Neural-network predictions (not calculations):

orthorhombic Y₉Mg₉Sn₁₁Ge in Pbca, no. 61
functional: ML-DFT (r2SCAN)
highest plasma frequency: 2.5 eV

tetragonal CaLa₃Co₈P₈ in P4/mmm, no. 123
functional: ML-DFT (r2SCAN)
highest plasma frequency: 3.9 eV

orthorhombic ScAu₅Al₇ in Imm2, no. 44
functional: ML-DFT (r2SCAN)
highest plasma frequency: 4.4 eV

orthorhombic La₄NSe₃ in Cmmm, no. 65
functional: ML-DFT (r2SCAN)
highest plasma frequency: 3.2 eV

tetragonal Sn₅As₄S in I4/mmm, no. 139
functional: ML-DFT (r2SCAN)
highest plasma frequency: 7.4 eV

monoclinic Ca₂CuAl₂ in C2/m, no. 12
functional: ML-DFT (r2SCAN)
highest plasma frequency: 4.3 eV

hexagonal TiAl₃C₃ in P6₃/mmc, no. 194
functional: ML-DFT (r2SCAN)
highest plasma frequency: 4.4 eV

tetragonal TiMg₂Ru in P4mm, no. 99
functional: ML-DFT (r2SCAN)
highest plasma frequency: 3.7 eV

orthorhombic Cr₃B in Cmcm, no. 63
functional: ML-DFT (r2SCAN)
highest plasma frequency: 2.7 eV

tetragonal Sc₂AgSi₂ in P4/mbm, no. 127
functional: ML-r2SCAN+rVV10
highest plasma frequency: 3.8 eV

trigonal Nb₁₉Fe₆B₆Ir₃Pb₂ in P3m1, no. 156
functional: ML-DFT (r2SCAN)
highest plasma frequency: 1.8 eV

orthorhombic Sr₅PtHf₆ in Immm, no. 71
functional: ML-DFT (r2SCAN)
highest plasma frequency: 2.6 eV

orthorhombic CaMgSn₄ in Immm, no. 71
functional: ML-DFT (r2SCAN)
highest plasma frequency: 6.8 eV

orthorhombic Ca₉Ag₆Rh₂Au₇ in Pmmm, no. 47
functional: ML-DFT (r2SCAN)
highest plasma frequency: 4.2 eV

hexagonal Ba₂SrSi₆ in P6/mmm, no. 191
functional: ML-DFT (r2SCAN)
highest plasma frequency: 6.0 eV

tetragonal Ni₈In₂S in P4/mmm, no. 123
functional: ML-DFT (r2SCAN)
highest plasma frequency: 2.3 eV

orthorhombic Y₂Rh₅B₄ in Fmmm, no. 69
functional: ML-DFT (r2SCAN)
highest plasma frequency: 3.8 eV

tetragonal TiIn₂Cu₃Ni₃Sn₃ in I4/mmm, no. 139
functional: ML-DFT (r2SCAN)
highest plasma frequency: 4.8 eV

triclinic Sr₂Zn₃Cu₂Sn₂Pd in P1, no. 1
functional: ML-DFT (r2SCAN)
highest plasma frequency: 4.8 eV

tetragonal Ti₃Mg₂Fe in P4/mmm, no. 123
functional: ML-DFT (r2SCAN)
highest plasma frequency: 3.3 eV

rhombohedral Sn₄N₂F in R3̄m, no. 166
functional: ML-r2SCAN+rVV10
highest plasma frequency: 4.5 eV

orthorhombic Ni₂S in Fddd, no. 70
functional: ML-DFT (r2SCAN)
highest plasma frequency: 3.6 eV

orthorhombic SrZnIn₃ in Pnma, no. 62
functional: ML-DFT (r2SCAN)
highest plasma frequency: 4.8 eV

trigonal Pd₂InS₃ in P3̄m1, no. 164
functional: ML-DFT (r2SCAN)
highest plasma frequency: 2.6 eV